Machine-learning estimates, not calculations

{"formula": "CaZrO3(010) [Pnma]/AlInAs2(112) [P-4m2] [zincblende (110)]", "xc": "ML-estimated r2SCAN+rVV10", "work of separation [J/m²]": 0.81}
{"formula": "Fm-3m MnSe(100) on I4/mmm Sr4As2O(001)", "xc": "ML-estimated r2SCAN+rVV10", "work of separation [J/m²]": 0.79}
{"formula": "P21/m NbSe3(10-1) on R-3m GaGeTe(0001)", "xc": "ML-estimated r2SCAN+rVV10", "remark": "this method failed a lab check: work of separation", "work of separation [J/m²]": 0.23}
{"formula": "X2 oxyorthosilicate-type Y2SiO5(001)/NiAl(110) interface", "xc": "ML-estimated r2SCAN+rVV10", "remark": "this method failed a lab check: a work of adhesion's change between two substrates", "work of separation [J/m²]": 1.08}
{"formula": "P63/mmc Ti(0001) on Pmc21 AlGaN2(010) [wurtzite (10-10)]", "xc": "ML-estimated r2SCAN+rVV10", "remark": "this method failed a lab check: work of separation", "work of separation [J/m²]": 3.39}
{"formula": "MoO2(100) [P4_2/mnm]/Hf3Si2(100) [P4/mbm]", "xc": "ML-estimated r2SCAN+rVV10", "work of separation [J/m²]": 2.88}
{"formula": "K(100) [Im-3m]/SnS2(0001) [P-3m1]", "xc": "ML-estimated r2SCAN+rVV10", "remark": "this method failed a lab check: work of separation", "work of separation [J/m²]": 0.96}
{"formula": "NiSi2(111) [Fm-3m]/Ti4O5(101) [I4/m]", "xc": "ML-estimated r2SCAN+rVV10", "work of separation [J/m²]": 3.31}